# Learned estimates of DFT results for real and hypothetical materials (not first-principles results)

[ML-r²SCAN] ZrO2 with a largely disordered AlCa overlayer, interfacial oxygen 7 nm⁻² (remark: a learned potential made the glass; this method failed a lab check): EWF = 3.48 eV
[ML-r2SCAN with HSE06's shift] amorphous Te-Al-Sn-S (24 at.% Al, 21 at.% Sn and 8 at.% S, balance Te) (remark: a learned potential made the glass; this method failed a lab check): predicted band gap energy by the Tauc method = 1.02 eV
[ML-RPBE] Sc2Al2Si2As [R-3m], (01-15) surface: RPBE-calculated hydrogen adsorption energy ΔE_H* = -0.22 eV
[ML-r2SCAN+rVV10] cubic HoTe (100) on top of rhombohedral CaSnF6 (01-12) (remark: this method failed a lab check): ideal work of separation (W_sep) = 1.66 J/m2